# Values estimated by a neural network for materials that may not exist (not simulated directly)

With ML-r2SCAN, we obtain for CdTe(001) with a Ca overlayer an interfacial energy of -3.67 J m⁻².
Calculations on ZnS(001) with a Mg2La overlayer with ML-r2SCAN yield an interfacial energy of -2.13 J m⁻².
With ML-r2SCAN, we obtain for SiGe(110) with an ErZn12 overlayer an interfacial energy of 0.85 J m⁻².
With ML-r2SCAN, we obtain for H-terminated diamond(110) with an Au3In overlayer an interfacial energy of -0.49 J m⁻².
With ML-r2SCAN, we obtain for GaN(10-10) with a PdSn4 overlayer an interfacial energy of 1.31 J m⁻².
With ML-r2SCAN, we obtain for AlN(000-1) with a ZrGe2 overlayer an interfacial energy of 1.79 J m⁻².
Calculations on AlN(0001) with a V3Ir overlayer with ML-r2SCAN yield an interfacial energy of 2.82 J m⁻².
With ML-r2SCAN, we obtain for BAs(001) with a Zr2Rh overlayer an interfacial energy of -0.06 J m⁻².